Machine-learning estimates, not calculations

Crystal; Symmetry; Case; Functional; Binding energy (> 0 is attractive) for p-type limit, EF = Ev [eV]
4H-SiC; P63mc; F on C's site next to interstitial Mn; ML-estimated HSE06; -2.01